Neural-network predictions for real and hypothetical materials (not simulated directly):

When amorphous Nb61Hf18Ta17N4 oxide is calculated with ML-r²SCAN+rVV10 (remark: a learned potential made the glass), the density is 5.49 g/cm³.
We ran ML-r²SCAN+rVV10 on amorphous Zn$_{0.82}$Al$_{0.18}$O$_{1.09}$ (remark: a learned potential made the glass) and found that its density is 4.99 g/cm³.
When amorphous Fe$_{0.55}$Co$_{0.22}$Zr$_{0.16}$B$_{0.07}$ is calculated with ML-DFT (r2SCAN) (remark: a learned potential made the glass), the density is 7.57 g/cm³.
When amorphous Ti$_{0.82}$Hf$_{0.1}$Al$_{0.08}$O$_{1.96}$ is calculated with ML-r²SCAN+rVV10 (remark: a learned potential made the glass), the density is 4.52 g/cm³.
We ran ML-DFT (r2SCAN) on amorphous Co78B13P9 (remark: a learned potential made the glass) and found that its density is 8.20 g/cm³.
When amorphous In$_{0.86}$Zn$_{0.14}$ is calculated with ML-r²SCAN+rVV10 (remark: a learned potential made the glass), the density is 6.45 g/cm³.
When amorphous Ta$_{0.74}$Al$_{0.26}$ is calculated with ML-DFT (r2SCAN) (remark: a learned potential made the glass), the density is 13.38 g/cm³.
We ran ML-r²SCAN+rVV10 on amorphous As$_{0.06}$Te$_{0.13}$Se$_{0.81}$ (remark: a learned potential made the glass) and found that its density is 4.49 g/cm³.